interface between SrGe and InAlP$_2$(110); ML-r²SCAN; interface energy: -0.20 J/m²
Be$_4$MnO$_5$ in No. 8; ML-r²SCAN+U; formation energy: -2.76 eV per atom